Within ML-r2SCAN shifted to the HSE06 gap, Na$_{2}$SrCl$_{4}$ (Pnma) is found to have an onset of direct absorption at 1 per μm of 6.85 eV.

Within ML-r2SCAN shifted to the HSE06 gap, AgPd$_{2}$O$_{3}$ (P-3m1) is found to have an efficiency of an ideal solar cell 0.5 μm thick by direct absorption of 24.8 %.

Within ML-r2SCAN meta-GGA, La$_{8}$PdGe$_{5}$ (I-4) is found to have a Debye temperature of 209 K.

Within ML-r2SCAN meta-GGA, Y3Sc2Ti2BiO13 (P-1) is found to have a strongest infrared line's intensity of 2541 km/mol.